ML estimates.

Formula  Symmetry  Functional  Remark  Result
diamond(001)–CuAl interface  -  ML-r2SCAN with HSE06 band edges  this method failed a lab check  n-SBH 4.65 eV
melt-quenched amorphous GeSbTeSe (atomic ratio Ge:Sb:Te:Se = 30:15:12:43)  -  ML-r2SCAN+D3  a learned potential made the glass  formation energy per atom -0.10 eV atom⁻¹
Bi3Ta2O7  Cmmm  ML-DFT-HSE06  -  estimated band gap 0.00 eV
amorphous Ga₀.₆Al₀.₄O₁.₅ deposited on 4H-SiC  -  ML-r2SCAN with hybrid band edges  a learned potential made the glass; this method failed a lab check  electron injection barrier -0.46 eV